Machine-learning estimates for real and hypothetical materials (not simulated directly).

* SmPdIn (I4/mmm, #139): ML-r²SCAN volume-normalised absorption cross-section of a small spherical particle in water over 400–700 nm 18 μm²/μm³
* Zr₂Sc₁₅Al₄Ni₁₅Rh₄ (P4/mmm, #123): ML-r²SCAN volume-normalised absorption cross-section of a small spherical particle in water over 400–700 nm 17 μm²/μm³
* V₇ZnCrGaMo₂ (Cmmm, #65): ML-r²SCAN volume-normalised absorption cross-section of a small spherical particle in water over 400–700 nm 10 μm²/μm³
* Ni₃Re (Imm2, #44): ML-r²SCAN volume-normalised absorption cross-section of a small spherical particle in water over 400–700 nm 9 μm²/μm³
* CoRuGa₂ (Fm3̄m, #225): ML-r²SCAN volume-normalised absorption cross-section of a small spherical particle in water over 400–700 nm 19 μm²/μm³
* Ti5Ir2 (C2/c): ML-r²SCAN volume-normalised absorption cross-section of a small spherical particle in water over 400–700 nm 12 μm²/μm³
* Sc₂ZrSi₂ (C2/m, #12): ML-r²SCAN volume-normalised absorption cross-section of a small spherical particle in water over 400–700 nm 15 μm²/μm³
* V3Zr4Pt (Pmma): ML-r²SCAN volume-normalised absorption cross-section of a small spherical particle in water over 400–700 nm 13 μm²/μm³
* Sr₂Ag₄N₃ (Cmce, #64): ML-r²SCAN volume-normalised absorption cross-section of a small spherical particle in water over 400–700 nm 16 μm²/μm³
* RuRhGa₂ (P4/mmm, #123): ML-r²SCAN volume-normalised absorption cross-section of a small spherical particle in water over 400–700 nm 15 μm²/μm³
* Se6AlS4 (Cmcm): ML-r²SCAN volume-normalised absorption cross-section of a small spherical particle in water over 400–700 nm 7.2 μm²/μm³
* AlNi₄B₈Te₂N (P3̄m1, #164): ML-r²SCAN volume-normalised absorption cross-section of a small spherical particle in water over 400–700 nm 16 μm²/μm³
* Sc₂IrPdAl₄ (Amm2, #38): ML-r²SCAN volume-normalised absorption cross-section of a small spherical particle in water over 400–700 nm 19 μm²/μm³
* Mg₄IrMnSi₂ (P6̄m2, #187): ML-r²SCAN volume-normalised absorption cross-section of a small spherical particle in water over 400–700 nm 15 μm²/μm³
* Ag₃Ge₄ (I222, #23): ML-r²SCAN volume-normalised absorption cross-section of a small spherical particle in water over 400–700 nm 11 μm²/μm³
* LaPd₂Sb₂ (I4/mmm, #139): ML-r²SCAN volume-normalised absorption cross-section of a small spherical particle in water over 400–700 nm 19 μm²/μm³
* CeMoCr₄ (F4̄3m, #216): ML-r²SCAN volume-normalised absorption cross-section of a small spherical particle in water over 400–700 nm 8.3 μm²/μm³
* Ba₂SrZn₆ (R3̄m, #166): ML-r²SCAN volume-normalised absorption cross-section of a small spherical particle in water over 400–700 nm 34 μm²/μm³
* Sc₂AuGa (Pmm2, #25): ML-r²SCAN volume-normalised absorption cross-section of a small spherical particle in water over 400–700 nm 18 μm²/μm³
* ScV₄Pd₅ (Cmmm, #65): ML-r²SCAN volume-normalised absorption cross-section of a small spherical particle in water over 400–700 nm 13 μm²/μm³
* HfSc2CoPt (Cmmm): ML-r²SCAN volume-normalised absorption cross-section of a small spherical particle in water over 400–700 nm 15 μm²/μm³
* Na₁₂Sn₃Al (I4/m, #87): ML-r²SCAN volume-normalised absorption cross-section of a small spherical particle in water over 400–700 nm 20 μm²/μm³
* Y₃₀B₆P₉S₁₀N₅ (C2/m, #12): ML-r²SCAN volume-normalised absorption cross-section of a small spherical particle in water over 400–700 nm 16 μm²/μm³
* Nd2NbAlTe5Se (I4/mmm): ML-r2SCAN+rVV10 volume-normalised absorption cross-section of a small spherical particle in water over 400–700 nm 9 μm²/μm³
* La8PaIn24Ni5 (I4/mmm): ML-r²SCAN volume-normalised absorption cross-section of a small spherical particle in water over 400–700 nm 15 μm²/μm³
* Ce₂CuAu₃Nb₄ (P4̄m2, #115): ML-r²SCAN volume-normalised absorption cross-section of a small spherical particle in water over 400–700 nm 15 μm²/μm³
* Mn₆Pd₂N (C2/m, #12): ML-r²SCAN volume-normalised absorption cross-section of a small spherical particle in water over 400–700 nm 15 μm²/μm³
* La₆Mg₃Co₈Ag₂S (P3̄m1, #164): ML-r²SCAN volume-normalised absorption cross-section of a small spherical particle in water over 400–700 nm 17 μm²/μm³
* La₂Zn₇In₄GaCu₅ (P4̄m2, #115): ML-r²SCAN volume-normalised absorption cross-section of a small spherical particle in water over 400–700 nm 14 μm²/μm³
* Sr₂Ir₃ (Immm, #71): ML-r²SCAN volume-normalised absorption cross-section of a small spherical particle in water over 400–700 nm 14 μm²/μm³
* La₃Ga₃Au₂ (Cmcm, #63): ML-r²SCAN volume-normalised absorption cross-section of a small spherical particle in water over 400–700 nm 20 μm²/μm³
* YW₂ZrN₄ (Imma, #74): ML-r²SCAN volume-normalised absorption cross-section of a small spherical particle in water over 400–700 nm 19 μm²/μm³